Estimates, from a fitted model

For each compound: ML-estimated band gap [eV]; ML-estimated Debye characteristic temperature [K]; ML-estimated thermal conductivity [W m⁻¹ K⁻¹]; ML-estimated high-frequency dielectric constant
CsAgZnS2 is 3.1 187 0.59 4.6
Cu2ZnSn0.44Ge0.56S4 is 1.8 328 2.79 7.0
Pd0.08Ge0.92C is 1.8 528 47.3 7.8
LiInSe1.8Te0.2 is 2.4 215 2.46 5.4
Na2In4Se7 is 2.2 165 1.21 5.5
Cu2Zn0.8Cd0.2SnS4 is 1.5 299 3.35 7.3
Cs3Er3S16As4 is 2.4 195 0.89 4.8
Ba2MnBi2S6O is 1.4 196 0.70 6.6
K1.6Rb0.4Zr2O5 is 4.8 430 2.32 3.5
K6PS5H is 3.0 218 0.83 3.2
TbNdSeSO is 2.4 277 2.27 6.0
Ag0.32As0.5Cr1.5Se3 is 0.8 235 1.48 11
Sr0.95Ba0.05LiSb is 1.4 261 1.98 9
Cs2Ba3(As2O7)2 is 4.7 257 1.34 2.8
Hg3Si2Te6 is 1.0 130 0.64 12
Cd0.5Co0.5S is 1.6 253 3.23 6.7
VErMoO7 is 2.7 342 2.20 4.0
BiI0.6Br0.4 is 0.15 105 0.58 9
KLiSb2S4 is 1.7 202 1.19 6.7
SrNaH3Pd is 2.2 323 2.21 5.2
BaNiSeO is 0.77 234 2.09 6.5
Si0.91Ge0.09 is 1.0 562 35.4 12
BiI0.89Br0.11 is 0.24 103 0.51 10
CsGaO2 is 4.9 292 3.14 3.1